# Approximate values from a learned model

ML-DFT (r2SCAN) gives the Co-Pd-Ni-Pt compound Co4PdNi2Pt3 [#123] a bulk elastic modulus of 219 GPa.

ML-DFT (r2SCAN) gives AlMg on amorphous alumina, with 4.5 interfacial O atoms per nm² (remark: a learned potential made the glass) a rigid work of separation of 2.7 J/m2.

ML-DFT (r2SCAN) gives crystalline Cu3Pd on amorphous alumina, with 2 interfacial O atoms per nm² (remark: a learned potential made the glass; this method failed a lab check) a Φm,eff of 5.5 eV.

ML-HSE06 + spin-orbit coupling predicts that the AlGaN (6.25% Al)/InAlN (18.75% In) interface on AlN(0001) (remark: this method failed a lab check) has a ΔEc (In0.1875Al0.8125N relative to Al0.0625Ga0.9375N) of 0.1 eV.

an ML model of a learned potential predicts that glassy Si0.57Y0.37Mg0.06O0.896N0.573 has a mass per unit volume of 3.8 g/cc.

ML-r2SCAN with hybrid band edges gives a silicon channel with an amorphous Bi0.9Y0.1O1.5 dielectric (remark: a learned potential made the glass; this method failed a lab check) a conduction band offset (Bi0.9Y0.1O1.5 relative to Si) of 0.2 eV.

ML-DFT (r2SCAN) gives Zr3Cd on amorphous Al2O3 (remark: a learned potential made the glass; this method failed a lab check) a Φm,eff of 3.7 eV.

ML-r2SCAN+rVV10 with HSE06 band edges gives the silver gallium sulfide (101)/tin monoxide (001) heterojunction a ΔEv (AgGaS2 relative to SnO) of -1.1 eV.